ML-r2SCAN+rVV10 predicts that antimony pentasulfide in I4cm has a bulk modulus (K) of 15 GPa. ML-DFT-r2SCAN predicts that Sc4ZrRu in P4/mmm has a maximum plasma frequency of 3.16 eV. ML-DFT-r2SCAN gives Gd₃ZrO in Pm-3m a crystal density of 8.20 g/cm^3. ML-r2SCAN+rVV10 gives ordered Cs₂Te₁.₅SeS₀.₅ in P1 a SOC-corrected cohesive energy of 2.78 eV/atom. ML-DFT-r2SCAN predicts that Sc₁₀MnZn₁₂Pt₁₄ in I4/mmm has a maximum spin moment within an atomic sphere of 4.05 μ_B. ML-r2SCAN+rVV10 gives CoPtS₄ in C2/m a ρλ product along the best axis of 17.1 ×10⁻¹⁶ Ω m². ML-DFT-r2SCAN gives La₅Zn₆ in Immm an optical reflectivity R at 650 nm of 61.9 %. ML-r2SCAN+U predicts that Ga₂BCrSe₆ in R3 has an energy of the next same-spin conduction band above the lowest conduction band of 0.06 eV. ML-DFT-r2SCAN gives ZnBe(CN₂)₂ in I-42d (evaluated at temperature T = 300 K) a 50% thermal conductivity accumulation frequency of 64.8 cm^-1. ML-DFT-r2SCAN gives FeCoCu₂ in I-4m2 a stiffness coefficient c11 of 223 GPa. ML-DFT-r2SCAN predicts that Y₂V₃Ge₄ in Pnma has a N(EF) of 0.375 per eV per atom. ML-r2SCAN+rVV10 gives Rb₃K₃HgBr₈ in R-3m an energy offset of the second conduction band from the first of 2.50 eV. ML-DFT-r2SCAN gives Hf₃Ag₂Sn₃ in Immm an ε″ (interband, 1.25 eV) of 26.6. ML-DFT-HSE06 gives Al2InF9 in P-3m1 an electronic zero-frequency reflectivity R(0) of 0.0253. ML-DFT-r2SCAN gives Sr2ThNi6Zn9 in P6/mmm a maximum ρλ over the transport axes of 23.7 ×10⁻¹⁶ Ω m². ML-r2SCAN shifted to the HSE06 gap gives TmGaF₆ in Fm-3m (remark: 4f levels left out) an estimated absorption onset relative to the band gap of 0.516 eV.